Estimated by a model fitted to DFT

crystal; theory; work of separation [J/m²]
tetragonal Mo2N(101)/tetragonal Ti4O5(101) junction; ML-predicted r2SCAN+rVV10; 4.17
cubic TiRu(111)/cubic TiN(100) junction; ML-predicted r2SCAN+rVV10; 2.64